Surrogate-model predictions for materials that may not exist (not calculations)

ML-r2SCAN run on NaBrO3 (space group Pnma, No. 62) finished: shear modulus G = 18.8 GPa
ML-r2SCAN run on Hg2Ti4N3 (space group R-3m) finished: shear modulus G = 84 GPa
ML-r2SCAN+U run on LiIrMo3O8 (space group P6_3mc, No. 186) finished: shear modulus G = 94 GPa
ML-r2SCAN run on ThVO4Br (space group C2/m) finished: shear modulus G = 25.7 GPa